Estimated by a model fitted to DFT

{"compound": "MgO (magnesium oxide)", "space_group": "Fm-3m, No. 225", "system": "Zr–Li complex (Zr_Mg–Li_i)", "method": "ML-predicted HSE", "pair binding energy (E_F at midgap, isolated defects minus complex) [eV]": -0.87}
{"compound": "zinc-blende InP", "space_group": "F-43m", "system": "Se on P's site next to Te on P's site", "method": "ML-estimated HSE", "pair binding energy (Se_P^• + Te_P^• -> (Se_P–Te_P)^••, isolated defects minus complex) [eV]": -0.32}
{"compound": "CuAu-I ordered GaInAs2", "system": "Ca–Y complex (Ca_Ga–Y_In), modeled as an ordered alloy", "method": "ML-predicted HSE", "pair binding energy (neutral defects, isolated defects minus complex) [eV]": -0.09}
{"compound": "zinc-blende gallium arsenide", "system": "F–vacancy complex (F_As–V_Ga)", "method": "ML-estimated HSE", "pair binding energy (F_As^•• + V_Ga′′ -> (F_As–V_Ga)^×, isolated defects minus complex) [eV]": 2.52}
{"compound": "hafnon (hafnium silicate)", "system": "Lu–Zn complex (Lu_Si–Zn_Hf)", "method": "ML-HSE", "pair binding energy (Lu_Si′ + Zn_Hf′ -> (Lu_Si–Zn_Hf)′′, isolated defects minus complex) [eV]": 0.76}
{"compound": "diamond cubic silicon", "space_group": "Fd-3m, No. 227", "system": "K–N complex (K_i–N_i)", "method": "ML-predicted HSE", "pair binding energy (K_i^• + N_i′ -> (K_i–N_i)^×, isolated defects minus complex) [eV]": 1.21}
{"compound": "baddeleyite (zirconia)", "system": "B–In complex (B_Zr–In_Zr)", "method": "surrogate HSE", "pair binding energy (B_Zr^•• + In_Zr^× -> (B_Zr–In_Zr)^••, isolated defects minus complex) [eV]": 1.07}
{"compound": "α-tin monoxide", "system": "La–N complex (La_Sn–N_i)", "method": "ML-estimated HSE", "pair binding energy (neutral defects, isolated defects minus complex) [eV]": 1.39}